Estimates from a network trained on simulations for known or invented materials (not calculations):

crystal	symmetry	theory	Poisson's ratio
NiPdAuIn	F-43m	ML-r2SCAN meta-GGA	0.422
CsRb$_{3}$Al$_{4}$Sb$_{4}$H$_{4}$	R3m	ML-r²SCAN+rVV10	0.225